Estimates, from a fitted model

For each compound: ML-estimated formation enthalpy [eV/at.]; ML-estimated modulus of rigidity [GPa]; ML-estimated bulk modulus B [GPa]
Sc3Al10 -0.46 68 86
Eu5O9 -3.19 62 162
Rb2TeO4 -1.64 14 32.9
SiHf3 -0.60 75 135
Ce2MnO3 -3.15 59 121
Nd0.5La0.5CoO2.992 (space group #167) -2.55 80 157
Rh3Se4 (space group #227) -0.44 43 103
Cs2AgSmCl6 -2.18 11 26.1
PtSe (space group #84) -0.33 34 123
CoB2 -0.19 140 255
Cd4TeCl6 -1.15 11 27.1
Gd5Sn3 -0.81 36 57
Fe1.2Sb0.8O4 -1.66 100 213
phosphorus(V) chloride (PCl5) (space group #15) -0.75 4.5 7.7
LiMnTlCd2 -0.10 22 46.7
N8O3 0.33 4.5 7.6
MnI4 -0.43 7.2 13.1
Fe3N0.99S0.11 -0.11 69 166
Na2H2SO5 -1.72 16 31.8
Al3Ir -0.70 73 150
RbGdCl4 -2.54 10 23.8
NbAl1.1Cu0.9 (space group #194) -0.38 90 161
YCF4 -3.20 24 57
Sr2MnMoS6 -1.42 22 50